Neural-network predictions for known or invented materials (not simulated directly).

formula	symmetry	case	functional	result
amorphous Sr48Si39Ta13 oxynitride with 37% N	-	-	an ML model of a learned potential	dens. 4.44 g/cm³
scandium disilicate (Sc<sub>2</sub>Si<sub>2</sub>O<sub>7</sub>)	C2/c	(201)-oriented surface	an ML model of the study of adsorption in HSE06 (starting from r2SCAN's structures)	DFT-HSE06 adsorption energy of atomic hydrogen 0.99 eV